Surrogate-model predictions

LiI(110) with a KCl(100) overlayer
functional: estimated r²SCAN+rVV10
work per unit area to separate the interface into two free surfaces: 0.22 J/m^2

AgMg(110) on N-terminated MoN(11−20)
functional: estimated r²SCAN+rVV10
remark: this method has passed no lab check, and failed one on pairs that react
reversible work per unit area to separate the interface into two free surfaces: 1.57 J/m^2

Fd-3m PrMg2(110) on P-3m1 MgCl2(0001)
functional: estimated r²SCAN+rVV10
remark: this method failed a lab check: work of separation
work per unit area to separate the interface into two free surfaces: 0.32 J/m^2

Ir(111) on PbF2(111)
functional: estimated r²SCAN+rVV10
remark: this method failed a lab check: a work of adhesion's change between two substrates
reversible work per unit area to separate the interface into two free surfaces: 0.86 J/m^2

PdTe(10-10) with a TaB(111) overlayer
functional: estimated r²SCAN+rVV10
work per unit area to separate the interface into two free surfaces: 2.12 J/m^2

NdPt2(100) with a Mg(0001) overlayer
functional: estimated r²SCAN+rVV10
work per unit area to separate the interface into two free surfaces: 2.44 J/m^2

In(110) with a Ta5Si3(110) overlayer
functional: estimated r²SCAN+rVV10
work per unit area to separate the interface into two free surfaces: 2.69 J/m^2

TiAl(101) on HfSiO4(101)
functional: estimated r²SCAN+rVV10
remark: this method failed a lab check: a work of adhesion's change between two substrates
reversible work per unit area to separate the interface into two free surfaces: 1.76 J/m^2

Fddd Sc2Se3(001) on I-42d CuInS2(110)
functional: estimated r²SCAN+rVV10
work per unit area to separate the interface into two free surfaces: 1.18 J/m^2

Ga(010) on IrSi(011)
functional: estimated r²SCAN+rVV10
remark: this method has passed no lab check, and failed one on pairs that react
reversible work per unit area to separate the interface into two free surfaces: 2.42 J/m^2

FeP2(001) with a trigonal SiO2(10-10) overlayer
functional: estimated r²SCAN+rVV10
work per unit area to separate the interface into two free surfaces: 2.77 J/m^2

HfGeO4(001) with a V2C(110) overlayer
functional: estimated r²SCAN+rVV10
remark: this method failed a lab check: work of separation
work per unit area to separate the interface into two free surfaces: 2.92 J/m^2

MgSc2S4(100) with a Cd2GeAs4(001) overlayer
functional: estimated r²SCAN+rVV10
work per unit area to separate the interface into two free surfaces: 0.61 J/m^2

Sb(0001) on ZrSi2(001)
functional: estimated r²SCAN+rVV10
remark: this method has passed no lab check, and failed one on pairs that react
reversible work per unit area to separate the interface into two free surfaces: 0.82 J/m^2

monoclinic BiVO4(010) with a TmAu(100) overlayer
functional: estimated r²SCAN+rVV10
remark: this method failed a lab check: work of separation
work per unit area to separate the interface into two free surfaces: 2.87 J/m^2

TiRe(110) with a Hf5Si3(10-10) overlayer
functional: estimated r²SCAN+rVV10
work per unit area to separate the interface into two free surfaces: 5.34 J/m^2

HfRu(110) with a ZrSi2(021) overlayer
functional: estimated r²SCAN+rVV10
work per unit area to separate the interface into two free surfaces: 3.64 J/m^2

HoTl(111) with an IrSi(010) overlayer
functional: estimated r²SCAN+rVV10
work per unit area to separate the interface into two free surfaces: 2.93 J/m^2

InSb(100) with a Ta2Se(001) overlayer
functional: estimated r²SCAN+rVV10
remark: this method failed a lab check: work of separation
work per unit area to separate the interface into two free surfaces: 0.4 J/m^2

TiO2(101) (P4_2/mnm) with a ZrB2(10-11) overlayer
functional: estimated r²SCAN+rVV10
remark: this method failed a lab check: work of separation
work per unit area to separate the interface into two free surfaces: 2.35 J/m^2

trigonal La2O3(0001) with a BeS(111)A overlayer
functional: estimated r²SCAN+rVV10
work per unit area to separate the interface into two free surfaces: 1.48 J/m^2

BaZnF4(010) with a Hf2S(0001) overlayer
functional: estimated r²SCAN+rVV10
remark: this method failed a lab check: work of separation
work per unit area to separate the interface into two free surfaces: 0.97 J/m^2

Cr2AlC(0001) with a Cr5B3(112) overlayer
functional: estimated r²SCAN+rVV10
work per unit area to separate the interface into two free surfaces: 5.65 J/m^2

MgAs4(101) with a ZrGe(110) overlayer
functional: estimated r²SCAN+rVV10
remark: this method failed a lab check: work of separation
work per unit area to separate the interface into two free surfaces: 1.32 J/m^2

SnO(001) with a TaN(10-11) (P-6m2) overlayer
functional: estimated r²SCAN+rVV10
remark: this method failed a lab check: work of separation
work per unit area to separate the interface into two free surfaces: 1.81 J/m^2

ScTaO4(110) with a Ta2C(10-10) overlayer
functional: estimated r²SCAN+rVV10
remark: this method failed a lab check: work of separation
work per unit area to separate the interface into two free surfaces: 3.02 J/m^2

Ni(111) on PtSi(210)
functional: estimated r²SCAN+rVV10
remark: this method has passed no lab check, and failed one on pairs that react
reversible work per unit area to separate the interface into two free surfaces: 3.04 J/m^2

Rb2S(110) with a NbIr3(110) overlayer
functional: estimated r²SCAN+rVV10
remark: this method failed a lab check: work of separation
work per unit area to separate the interface into two free surfaces: 1.52 J/m^2

TeO2(101) with an Ag3Sn(001) overlayer
functional: estimated r²SCAN+rVV10
remark: this method failed a lab check: work of separation
work per unit area to separate the interface into two free surfaces: 0.53 J/m^2

Nb2C(100) with a ZrN(100) overlayer
functional: estimated r²SCAN+rVV10
work per unit area to separate the interface into two free surfaces: 3.35 J/m^2

TiAl(101) with a SrPd2(110) overlayer
functional: estimated r²SCAN+rVV10
work per unit area to separate the interface into two free surfaces: 2.92 J/m^2

Ti8Se3(001) with a PrH2(111) overlayer
functional: estimated r²SCAN+rVV10
work per unit area to separate the interface into two free surfaces: 1.83 J/m^2